A machine-learned model estimated all of the following values to approximate the stated functional; they are not calculations or measurements. Some random noise has been added.

Property: relaxed work of adhesion; system: a film of Pt(111) on tetragonal zirconia-structured ZrO₂(001) with 7.7 sulfur atoms per square nanometre at the interface (remark: this method failed a lab check: a work of adhesion's change between two substrates); surrogate r2SCAN+rVV10 value: 0.58 J/m^2.
The surrogate HSE06 prediction for the pairing energy (neutral pair from neutral constituents, positive = bound) of Cu on Sn's site next to Re on Sn's site in rutile SnO2 (P42/mnm) is about 1.8 eV.
Evaluating the Eb for neutral pair from neutral constituents (positive if bound) for magnesium at the gallium position adjacent to an indium-site vacancy (MgGa–VIn) in CuAu-type InGaAs2 (modeled as an ordered alloy) with surrogate HSE06 gives 0.4 eV.
In this work, the pair binding energy (energy released on pairing) for neutral defects for Pd on Hf's site next to interstitial Sc in monoclinic HfO2 (P21/c) at the surrogate HSE06 level is about 7.4 eV.
In this work, the binding energy for neutral pair from neutral constituents (> 0 is attractive) for a pair made of substitutional Fe and substitutional Nb in germanium at the surrogate HSE06 level is about 1.96 eV.
The surrogate HSE06 functional places the pair binding energy (neutral defects, positive if bound) for Fe on Mo's site next to Pd on Mo's site in 2H-MoS2 (P63/mmc) at about 1.1 eV.
[surrogate r2SCAN+rVV10] The work of adhesion (energy per area to part the interface into relaxed surfaces, leaving the impurity where the energy is lower) for Sr(111) on W₂B(101) with an amount of boron equivalent to 1.88 ML trapped beneath the film (remark: this method has passed no lab check, and failed one on pairs that react) is about 3.1 J/m^2.
